Formula & Space group & Functional & Remark & Result \\
\hline
CdSe0.0625Te0.9375/MgTe heterostructure, pseudomorphic on CdTe(110) & - & ML-HSE06 + SOC & this method failed a lab check & barrier height for electrons going from the first layer to the second layer 1.06 eV \\
tetragonal Ba3SiO5 (112) deposited on orthorhombic BaB2Se6 (001) & - & ML-r2SCAN+rVV10 & this method failed a lab check & work of separation per unit area 0.36 J/m2 \\
AlTi electrode on amorphous HfO2, with 2 interfacial O atoms per nm² & - & ML-DFT-r2SCAN & a learned potential made the glass & unrelaxed W_sep 3.04 J/m2 \\
(211)-oriented As2Sc surface & I4/mcm, tetragonal & ML-DFT-r2SCAN & - & surface energy γ 0.72 J/m2 \\